# Neural-network predictions for possibly hypothetical materials

Compound & Space group & Case & Method & Diffusion barrier [eV] \\
\hline
O4 Si1 Ti1 & P-1 & O vacancy hopping, ion charge: -2, path: the easiest & ML-HSE06 on a learned potential's paths & 0.86 \\
calcium disulfide (CaS2) & I4/mcm & interstitial Ca (Ca_i) diffusion, ion charge: 2, path: the easiest & ML-r2SCAN+rVV10 on a learned potential's paths & 0.36 \\
K3Sc(BO3)2 & Pnnm & K migration by the vacancy mechanism, charge: 3, path: the easiest & ML-r2SCAN on a learned potential's paths & 0.48 \\
B1 C1 P1 Si1 & Pmn21 & B vacancy hopping, path: the easiest & ML-HSE06 on a learned potential's paths & 3.31 \\
rock-salt tungsten carbide & - & C vacancy hopping, path: the easiest & ML-r2SCAN on a learned potential's paths & 2.11 \\
Hf3Bi4TeC4 & Cm & Hf migration by the vacancy mechanism, path: the easiest & ML-r2SCAN on a learned potential's paths & 2.49 \\
Hf2Al8Fe7CuSn8 & P4/mmm & Al migration by the interstitial mechanism, path: the easiest & ML-r2SCAN on a learned potential's paths & 0.77 \\
hafnium disulfide (HfS2) & P-3m1 & S vacancy hopping, ion charge: -2, path: the easiest & ML-r2SCAN+rVV10 on a learned potential's paths & 1.74 \\
Cu3Ti2O7 & I4/mmm & O migration by the vacancy mechanism, charge: -2, path: the easiest & ML-HSE06 on a learned potential's paths & 0.56 \\
P2Se3 & R-3m & Se migration by the vacancy mechanism, charge: -2, path: the easiest & ML-HSE06 on a learned potential's paths & 0.66 \\
As8 Se9 & R-3m & Se vacancy hopping, path: the easiest & ML-r2SCAN+rVV10 on a learned potential's paths & 1.08 \\
B6 P2 Ti3 Zr1 & P3m1 & interstitial B (B_i) diffusion, path: the easiest & ML-r2SCAN on a learned potential's paths & 0.72 \\
C2 Pd1 Zr4 & Cmcm & interstitial C (C_i) diffusion, path: the easiest & ML-r2SCAN on a learned potential's paths & 1.59 \\
Ag7 Li40 Na1 S24 & C2/c & interstitial S (S_i) diffusion, path: the easiest & ML-HSE06 on a learned potential's paths & 0.81 \\
CoTcO3 & Pca21 & Co migration by the vacancy mechanism, charge: 2, path: the easiest & ML-r2SCAN on a learned potential's paths & 1.02 \\
lanthanum hafnate (La2Hf2O7) & Fd-3m & La vacancy hopping, ion charge: 3, path: the easiest & ML-r2SCAN on a learned potential's paths & 2.90 \\
Ca1 Mg7 O8 & P4/mmm & Mg vacancy hopping, ion charge: 2, path: the easiest & ML-HSE06 on a learned potential's paths & 1.73 \\
CsKIn2Sb8 & P2 & Cs migration by the vacancy mechanism, charge: 3, path: the easiest & ML-HSE06 on a learned potential's paths & 0.90 \\
Hf2 O7 Sr3 & I4/mmm & O vacancy hopping, ion charge: -2, path: the easiest & ML-r2SCAN on a learned potential's paths & 0.57 \\
tin(II) bromide (SnBr2) & Pnma & Sn vacancy hopping, ion charge: 2, path: the easiest & ML-HSE06 on a learned potential's paths & 0.86 \\
Ca2 Ga1 Ir2 & C2/c & interstitial Ir (Ir_i) diffusion, path: the easiest & ML-r2SCAN on a learned potential's paths & 0.84 \\
Sr2AlSn & P21/m & Sr migration by the interstitial mechanism, path: the easiest & ML-r2SCAN on a learned potential's paths & 0.32 \\
cubic copper(I) telluride & - & interstitial Te (Te_i) diffusion, ion charge: 1, path: the easiest & ML-HSE06 on a learned potential's paths & 0.23 \\
As2 Co6 O12 Sb1 Sc12 & Cmcm & interstitial O (O_i) diffusion, path: the easiest & ML-r2SCAN on a learned potential's paths & 1.28 \\
boron phosphide (BP) & F-43m & B vacancy hopping, ion charge: 3, path: the easiest & ML-r2SCAN+rVV10 on a learned potential's paths & 3.62 \\
Al1 C8 Zr7 & Fm-3m & interstitial C (C_i) diffusion, path: the easiest & ML-r2SCAN on a learned potential's paths & 1.12 \\
BeS & F-43m & Be migration by the interstitial mechanism, charge: 2, path: the easiest & ML-r2SCAN on a learned potential's paths & 0.77 \\
tellurohauchecornite (BiNi9TeS8) & - & interstitial Ni (Ni_i) diffusion, path: the easiest & ML-r2SCAN+rVV10 on a learned potential's paths & 0.65 \\
Cd1 Ga1 Sb1 Se1 & R3m & Cd vacancy hopping, ion charge: 2, path: the easiest & ML-r2SCAN+rVV10 on a learned potential's paths & 0.84 \\
Ba2 O10 Sr2 Te1 Zn1 & P1 & O vacancy hopping, ion charge: -2, path: the easiest & ML-HSE06 on a learned potential's paths & 0.72 \\
As3 Ca1 K1 O9 & P-6c2 & K vacancy hopping, ion charge: 1, path: the easiest & ML-HSE06 on a learned potential's paths & 0.85 \\
Br3 K1 Ti1 & P1 & interstitial K (K_i) diffusion, ion charge: 2, path: the easiest & ML-HSE06 on a learned potential's paths & 0.26 \\